Compound  Functional  Remark  Density [g/cm³]
melt-quenched amorphous In₁₁Ge₂₀Te₂₄Se₄₅  ML-r2SCAN+rVV10  a learned potential made the glass  4.97